{"compound": "Mn8Al9Ni9", "space_group": "P2_1", "method": "ML-DFT (r2SCAN)", "remark": "without LO-TO splitting", "highest phonon wavenumber at q = 0 (without LO–TO splitting) [cm^-1]": 384}
{"compound": "Pb3O2", "space_group": "Pbcm", "method": "ML-hybrid DFT (HSE06)", "estimated VBM–CBM gap [eV]": 0.03}
{"compound": "ML PdSe2/1T-TaSe2", "method": "ML-r2SCAN+rVV10", "unrelaxed work of separation W_sep [J/m2]": 0.28}
{"compound": "Co0.75Y0.17Hf0.08 amorphous alloy", "method": "ML-DFT (r2SCAN)", "remark": "a learned potential made the glass", "formation energy per atom [eV atom⁻¹]": -0.01}